Values estimated by a neural network for materials that may not exist (not simulated directly)

| crystal | symmetry | system | functional | remark | result |
|---|---|---|---|---|---|
| CoSi2 on GaN(000-1) | - | - | ML-r2SCAN meta-GGA | - | interface energy 1.41 J/m² |
| amorphous Ta52Sr32Ti16 oxide | - | - | ML-r2SCAN+rVV10 | a learned potential made the glass | density 6.33 g/cm³ |
| C17H18TeOs2 | Iba2, orthorhombic | - | ML-HSE06 hybrid DFT | - | predicted band gap 3.32 eV |
| CaZn3O4 | Pm-3m, cubic | - | ML-r2SCAN meta-GGA | - | static dielectric constant 33.2 |
| Dy2MgIn9Ga3S22 | P1 | - | ML-DD-RSH-CAM with spin-orbit coupling | 4f levels left out | predicted band gap 2.97 eV |
| Y2CrNi3Ir3Se | P-42m | - | ML-r2SCAN meta-GGA | - | shear modulus 63 GPa |
| P63mc MgTe(10-10) on Pm-3m PrB6(111) | - | - | ML-r2SCAN+rVV10 | this method failed a lab check | work of separation 0.66 J/m² |
| Zr | P6/mmm | dilute Si solute | ML-r2SCAN meta-GGA | - | heat of solution from its element -0.95 eV |